Learned estimates of DFT results for real and hypothetical materials.

crystal & space group & system & theory & γ$_{surf}$ [J/m2] \\
\hline
TbFe8V4 & I4/mmm & (114) surface & ML-r²SCAN & 2.4 \\